# Output of a DFT surrogate for possibly hypothetical materials (not simulated directly)

ML-DFT-r2SCAN run on orthorhombic Ba3 Pt4 Sn4 (No. 71) finished: elastic shear modulus = 21.6 GPa
ML-DFT-r2SCAN run on orthorhombic Ba2 Sc2 Te5 (No. 71) finished: elastic shear modulus = 19.2 GPa